SrBeSiO₄ (No. 91), (111) slab; ML-r2SCAN; surface energy 1.00 J/m2
amorphous (WO₃)₀.₆₇(SnO₂)₀.₃₃; ML-r²SCAN+rVV10 (remark: a learned potential made the glass); Young's modulus 49.9 GPa
Nb₂AlC/c-BN(110) contact; ML-r2SCAN; interface energy 2.76 J/m²
MgTaB4 (P6/mmm), (11-22) surface; ML-RPBE; adsorption energy of H by RPBE -0.77 eV
FeIr2 (Immm), (013) surface; ML-r2SCAN; work function 5.16 eV
PrCoSb₃ (No. 107); ML-r2SCAN; plasma frequency 3.67 eV
amorphous Ca₃₃As₂₀Se₄₇; ML-r²SCAN+rVV10 (remark: a learned potential made the glass); Young's modulus 32.2 GPa
BaBiBS₄ (No. 12), F_S center; ML-DD-RSH-CAM (remark: further charges may be stable); transition level above valence band (+1/0) 2.79 eV
CaMgCu₂Ni₂Sb₂As₂ (No. 119); ML-r2SCAN; plasma frequency 3.88 eV
amorphous (Al₂O₃)₀.₆₁₁(Y₂O₃)₀.₂₄₁(SrO)₀.₁₄₈; ML-r²SCAN+rVV10 (remark: a learned potential made the glass); Young's modulus 118 GPa
amorphous (Nb₂O₅)₀.₆₄(Al₂O₃)₀.₃₆; ML-r²SCAN+rVV10 (remark: a learned potential made the glass); formation energy -2.95 eV/atom
BaMg₂FeH₈ (No. 164); ML-r2SCAN; electronic permittivity by r2SCAN 4.19